| Crystal | Symmetry | Case | Functional | Remark | Result |
|---|---|---|---|---|---|
| Sr2Zn2Mg | Immm | - | ML-DFT-r2SCAN | - | formation energy -0.2 eV per atom |
| a-Si0.8Al0.2O1.9 | - | - | an ML model of a learned potential | - | density 2.3 g/cm³ |
| β-Al0.25Ga1.75O3/β-Al1.25In0.25Ga0.5O3 on β-Al0.5Ga1.5O3(010) | - | - | an ML model of a dielectric-dependent hybrid with spin–orbit coupling | this method failed a lab check | hole barrier from the first layer into the second 0.2 eV |
| Hf4Te3 | I4/mmm | (101) surface | an ML model of the study of adsorption in HSE06+D4 (starting from r2SCAN+rVV10's structures) | - | adsorption energy of H by HSE06+D4 -0.8 eV |